Q: What does ML-r2SCAN+rVV10 give for amorphous Si60Te22Se18 (remark: a learned potential made the glass)?
A: The formation energy is 0.00 eV atom⁻¹.

Q: What does an ML model of a dielectric-dependent hybrid + SOC give for the PbSnO$_{3}$/BaZrO$_{3}$ heterojunction, (001) orientation, at the in-plane lattice constant of AgNbO$_{3}$ (remark: this method failed a lab check)?
A: The barrier height for electrons going from PbSnO$_{3}$ to BaZrO$_{3}$ is 1.28 eV.

Q: What does ML-HSE give for CoPbF$_{5}$ (space group C2/c)?
A: The predicted bandgap energy is 3.21 eV.

Task: estimate the ML-r2SCAN+rVV10 result for amorphous Ti47Al25Zr21Si7 oxynitride with 21% N (remark: a learned potential made the glass).
Answer: dens. 4.14 g/cm³